Neural-network predictions for possibly hypothetical materials (not calculations).

We ran ML-r2SCAN on a learned potential's paths on Mn vacancy hopping in MnPd₆Au₂ (P1̄, #2) (path: the easiest) and found that its migration energy is 1.4 eV.
We ran ML-r2SCAN on a learned potential's paths on Zn migration by the vacancy mechanism in Co7ZnSi16 (Fm-3m) (path: the easiest) and found that its migration energy is 2.1 eV.
When Te vacancy hopping in BiSb₃Te₆ (R3̄m, #166) (ion charge: -2, path: the easiest) is calculated with ML-HSE06 on a learned potential's paths, the migration energy is 1.0 eV.
When In diffusing interstitially in ordered Ga₀.₈₇₅In₀.₁₂₅P (F4̄3m, #216) (ion charge: 3, path: the easiest) is calculated with ML-r2SCAN on a learned potential's paths, the migration energy is 0.9 eV.